Crystal  Symmetry  System  Theory  Remark  Result
monoclinic Zr6MoAl5  P2/m  -  ML-r2SCAN  -  reflectance (650 nm) 56.9 %
trigonal Sr3CaNb2O9  P-3m1  -  ML-r2SCAN  -  hole polaron mass 6.3 m_e
rhombohedral AlGeTe  R-3m  manganese incorporated on the tellurium sublattice, in the growth limit that most favours this defect  ML-r2SCAN+rVV10 with HSE06 band edges  further charges may be stable  formation energy with Fermi level at valence band top (charge -1) 2.15 eV
orthorhombic Gd(SeO3)F  Pnma  -  ML-r2SCAN  -  vibrational free energy (298 K) 20 meV/atom
hexagonal W2Co3Si  P63/mmc  -  ML-r2SCAN  -  interband ε2 (5 eV) 10.9
orthorhombic TiZrPt  Fmmm  -  ML-r2SCAN  -  mean interband ε2 from 800 to 2500 nm 50.9
orthorhombic AgCsTeS4  Imma  -  ML-r2SCAN shifted to the HSE06 gap  -  onset of direct absorption at 10 per μm 2.03 eV
tetragonal La2TiPt3Si4  P-4m2  -  ML-r2SCAN  -  formation energy with spin-orbit coupling -1.09 eV/atom
monoclinic CuMg2GaS4  C2/c  -  ML-r2SCAN+rVV10  -  density 3.24 g/cm³
Mg3ZrMn5Ge3O18  P21  -  ML-r2SCAN+U  -  elastic constant (C13) 97 GPa
tetragonal TeO3  I-4  -  ML-r2SCAN  -  electron mass (along c) 0.44 m_e
NaPtRhO4  Imma  -  ML-r2SCAN  -  estimated least direct gap slope with log volume -1.54 eV